Every entry in this file is a machine-learned estimate of what the listed functional would return, not a calculated or measured result. Some random noise has been added.

The value we adopt for the estimated r2SCAN separation energy per unit area (after relaxation, impurity kept on the side that minimizes the energy) of Pt(001)/ZnO(10-10) (wurtzite structure) with a sheet density of 4.8e14 F atoms per cm² between film and substrate (remark: not checked against measurements) is about 0.57 J/m².
Q: What is the estimated r2SCAN relaxed adhesion energy (work per area to split the interface, minimized over which surface keeps the impurity) for an interface holding O at a dose of 7.9e14 cm^-2 between Rh(001) and HfO2(001) (tetragonal zirconia structure) (remark: not checked against measurements)? A: 0.7 J/m².
With estimated r2SCAN, the relaxed work of separation (impurity left on the energetically preferred surface) for Ir(111) in contact with wurtzite-type GaN(10-10) across an interface containing Cl at 12.2 atoms per nm² (remark: not checked against measurements) is about 0.8 J/m2.
With exchange and correlation described by estimated r2SCAN, the relaxed film-substrate work of separation for Re(0001) deposited over 5.6e14 atoms/cm² of Si on YVO4(100) (zircon structure) (remark: not checked against measurements) is about 0.6 J/m².
For the relaxed interfacial work of separation for an interface holding 6.0 atoms of C per square nanometre between Sb(0001) and Re-ended rhenium diboride-type ReB2(0001) (remark: not checked against measurements), the estimated r2SCAN value is 1.2 J/m².
The short answer is that the estimated r2SCAN+rVV10 relaxed work of separation (impurity left on the energetically preferred surface) for the Au(001)-on-CrB-type VB(111) interface carrying 3.8e14 atoms/cm² of N (remark: this method has passed no lab check, and failed one on pairs that react) is 2.08 J/m².
When Ti(0001) deposited over 0.17 ML of O on SnO2(110) (rutile structure) (remark: not checked against measurements) is treated with estimated r2SCAN, the work of adhesion (energy per area to part the interface into relaxed surfaces, leaving the impurity where the energy is lower) is 5.76 J/m2.
In the estimated r2SCAN description of the Ru(0001)/andalusite-type Al2SiO5(001) interface after the addition of 6.5 P atoms per square nanometre (remark: not checked against measurements), the relaxed separation work (lower of the values for leaving the impurity on the film or on the substrate) is about 0.49 J/m2.
Checked the estimated r2SCAN+rVV10 relaxed work of adhesion for the Sn(100)-on-antifluorite-type Li2O(111) interface carrying 12.0 atoms of Cl per square nanometre (remark: this method failed a lab check: a work of adhesion's change between two substrates) and got 0.4 J/m2.
